Output of a DFT surrogate for real and hypothetical materials (not calculations).

With ML-r2SCAN+rVV10, we obtain for K$_{5}$H$_{4}$Cl [Immm] a hole DOS effective mass of 7.1 m0. With ML-DFT-r2SCAN, we obtain for the (111) face of SrLa$_{2}$PtO$_{5}$ [P4/mbm] (from the bulk band edges) an electron affinity χ of 1.62 eV. Calculations on Sr2HgSbO6 [C2/m] with ML-r2SCAN+rVV10 yield a mean atomic volume of 14.5 Å³ per atom. With ML-DFT-r2SCAN, we obtain for OsNbO$_{4}$ [C222$_{1}$] a phonon band centre of 382 cm-1. With ML-DFT-HSE06, we obtain for GdCeH$_{2}$I$_{4}$ [P$\bar{6}$m2] an estimated direct gap E$_{g}$^dir of 3.22 eV. With ML-DFT-r2SCAN, we obtain for Sr$_{2}$Ir$_{2}$Al [C2/c] a σ$_{abs}$/V for a small spherical nanoparticle in water at λ = 400–700 nm of 15.9 μm²/μm³. Calculations on tetragonal Bi$_{2}$O$_{2}$Te(103) covered by orthorhombic CaNb$_{2}$O$_{4}$(010) with ML-r2SCAN+rVV10 yield an interface dipole potential step ΔV of -1.62 eV. With ML-DFT-r2SCAN, we obtain for AgYHfS4 [Imma] a dE_g/dP of -42 meV/GPa.